Surrogate-model predictions for real and hypothetical materials (not first-principles results)

Within ML-r2SCAN+rVV10, monolayer GaS on Mg(10-10) is found to have an unrelaxed interfacial cleavage energy of 0.28 J m⁻².